Estimated by a model fitted to DFT

A manganese atom at an interstitial site beside a beryllium atom occupying an aluminum site in α-Al2O3 was studied in ML-HSE06 (remark: shallow levels aren't counted), where its distance of the 0/-1 level below the conduction band equals 2 eV.
Within ML-predicted HSE06, a complex of P on the W sublattice and one Al atom in place of a host W atom at nearest-neighbour separation in 2H-WS2 in P63/mmc is found to have an energy gain upon Al_W(-2) + P_W(-1) → Al_W–P_W(-3) of -0.54 eV.
O(i) carrying total charge -2 in BAs in F-43m (zinc-blende) was studied in ML-estimated HSE06, where its rate-limiting migration barrier equals 1.87 eV.
Al on Ge's site next to interstitial K in diamond-cubic Ge in Fd-3m was studied in ML-HSE06, where its binding energy (attraction positive) for Al_Ge(-1) + K_i(+1) → Al_Ge–K_i(0) equals 0.41 eV.